## Bi0.66Ti0.34O1.67 glass
ML-r2SCAN+rVV10 results
remark: a learned potential made the glass
formation energy E_f: -2.10 eV per atom

## β-Al0.25In0.25Ga1.5O3/β-AlGaO3 on β-Al0.5Ga1.5O3(−201)
an ML model of a dielectric-dependent hybrid + spin-orbit coupling results
remark: this method failed a lab check
conduction band offset E_c(β-AlGaO3) − E_c(β-Al0.25In0.25Ga1.5O3): 0.78 eV

## Fm-3m YSe(100) on P21/m ZrS3(001)
ML-r2SCAN+rVV10 with HSE06 band edges results
remark: this method failed a lab check
Φ_Bn: 0.19 eV

## GeSiS4 in I-4, (110) surface
an ML model of the study of adsorption in HSE06+D4 (starting from r2SCAN's structures) results
energy of adsorption of CO from the D4-corrected HSE06 hybrid functional: -0.38 eV

## SiLaAlOxNy glass (Si:La:Al = 81:15:4, O:N = 81:19)
ML-HSE06 results
remark: a learned potential made the glass
estimated E_g including tail states: 4.72 eV

## Se0.78S0.22 glass
ML-r2SCAN+D3 results
remark: a learned potential made the glass
estimated E_g excluding tail states: 1.77 eV

## YPt3(111) grown on AgCoO2(10-10)
ML-r2SCAN+rVV10 results
remark: this method failed a lab check
work of interfacial separation: 2.22 J m⁻²

## monoclinic CaTiNb2P4O16 in C2/m
ML-r2SCAN+U and HSE06 results
high-frequency relative permittivity: 3.31

## rhombohedral MgTi14Zn2FeCu22 in R3m
ML-r²SCAN results
estimated bandgap energy: 0.00 eV

## fcc Co(111) grown on SrH2(100), coincidence cell 2
ML-r2SCAN+rVV10 results
remark: this method failed a lab check
work of interfacial separation: 1.81 J m⁻²

## TaV2C in Cmcm
ML-r²SCAN results
bulk modulus: 260 GPa

## F-43m BP(110) on Cmc21 K2Se3(010)
ML-r2SCAN+rVV10 with HSE06 band edges results
valence band offset E_v(BP) − E_v(K2Se3): 0.18 eV

## tetragonal Zr3Co2Al2In2Sb (100) in I-4m2
ML-r2SCAN+rVV10 results
vacuum work function: 4.23 eV

## monolayer PtTe2 on NiSi2(111)
ML-r2SCAN+rVV10 with HSE06 band edges results
remark: this method failed a lab check
Φ_Bn: 0.81 eV

## tetragonal LiMg2TcO6 (101) in I4/m
ML-r2SCAN+rVV10 results
ionization potential (IP): 6.50 eV

## orthorhombic NaNi34Zn23UGe5 in Cmmm
ML-r²SCAN results
estimated bandgap energy: 0.00 eV